Surrogate-model predictions

titanium dioxide (100) (P42/mnm) on top of anti-Ruddlesden–Popper Ca4Bi2O(001) by ML-predicted r2SCAN+rVV10 => work of interfacial separation 0.97 J/m2
tetragonal Ba2OTe(001) on top of rock-salt cadmium oxide (100) by ML-predicted r2SCAN+rVV10 => work of interfacial separation 0.62 J/m2
cubic zinc sulfide (100) on top of orthorhombic perovskite sodium magnesium fluoride (010) by ML-predicted r2SCAN+rVV10 => work of interfacial separation 0.79 J/m2
Ce(001) on MoN(10−10) (δ-MoN structure) by ML-predicted r2SCAN+rVV10 (remark: this method has passed no lab check, and failed one on pairs that react) => work of separation (WoS) 3.17 J/m2
cubic iridium(110) on top of trigonal calcium iodide (0001) by ML-predicted r2SCAN+rVV10 (remark: this method failed a lab check: work of separation) => work of interfacial separation 0.58 J/m2
β′-TaRu(110) on top of cubic iron monosilicide (100) by ML-predicted r2SCAN+rVV10 (remark: this method failed a lab check: work of separation) => work of interfacial separation 4.92 J/m2
Ta-terminated tantalum nitride (0001) (tungsten carbide structure)–palladium(111) interface by ML-predicted r2SCAN+rVV10 (remark: this method has passed no lab check, and failed one on pairs that react) => work of separation (WoS) 5.66 J/m2
MAX-phase Ti2GaN(10-10) on top of tetragonal copper indium diselenide (101) by ML-predicted r2SCAN+rVV10 (remark: this method failed a lab check: work of separation) => work of interfacial separation 1.21 J/m2
V-terminated trivanadium silicide (001) (A15 type)–lanthanum(001) interface by ML-predicted r2SCAN+rVV10 (remark: this method has passed no lab check, and failed one on pairs that react) => work of separation (WoS) 2.72 J/m2
Pnma Ni3B(010) on Pm-3m YAg(110) by ML-predicted r2SCAN+rVV10 => work of interfacial separation 3.93 J/m2
fcc copper(110) on top of β-CdUO4(010) by ML-predicted r2SCAN+rVV10 (remark: this method failed a lab check: work of separation) => work of interfacial separation 1.27 J/m2
orthorhombic copper monotelluride (001) on top of orthorhombic Sr2PdO3(101) by ML-predicted r2SCAN+rVV10 (remark: this method failed a lab check: work of separation) => work of interfacial separation 0.62 J/m2
Pm-3m MgPd(110) on Im-3m Mo(100) by ML-predicted r2SCAN+rVV10 => work of interfacial separation 3.11 J/m2
hexagonal PtSn(10-10) on top of orthorhombic LaRh(010) by ML-predicted r2SCAN+rVV10 => work of interfacial separation 2.21 J/m2
cubic gallium phosphide (111)B on top of rhombohedral KLaO2(0001) by ML-predicted r2SCAN+rVV10 => work of interfacial separation 0.66 J/m2
hexagonal carbon(0001) on top of tetragonal BaAl2Te4(100) by ML-predicted r2SCAN+rVV10 (remark: this method failed a lab check: work of separation) => work of interfacial separation 0.19 J/m2
tetragonal titanium aluminide (001) on top of trigonal Sb2Te(0001) by ML-predicted r2SCAN+rVV10 => work of interfacial separation 2.67 J/m2
CuZn(110) on VN(110) (rock salt structure) by ML-predicted r2SCAN+rVV10 (remark: this method has passed no lab check, and failed one on pairs that react) => work of separation (WoS) 2.73 J/m2
cubic SrMg(110) on top of L10 NbIr(100) by ML-predicted r2SCAN+rVV10 => work of interfacial separation 2.93 J/m2
P4/mmm PdHg(110) on Pm-3m RbAu(110) by ML-predicted r2SCAN+rVV10 (remark: this method failed a lab check: work of separation) => work of interfacial separation 1.02 J/m2
cubic BaMoO3(111) on top of rhombohedral PdCoO2(0001) by ML-predicted r2SCAN+rVV10 => work of interfacial separation 5.22 J/m2
Ama2 Sr2SnS4(100) on Pa-3 MgTe2(100) by ML-predicted r2SCAN+rVV10 => work of interfacial separation 0.37 J/m2
cubic iron(110) on top of perovskite gadolinium scandate (001) by ML-predicted r2SCAN+rVV10 (remark: this method failed a lab check: work of separation) => work of interfacial separation 2.17 J/m2
orthorhombic hafnium pentatelluride (010) on top of L21 Co2FeAl(111) by ML-predicted r2SCAN+rVV10 => work of interfacial separation 1.76 J/m2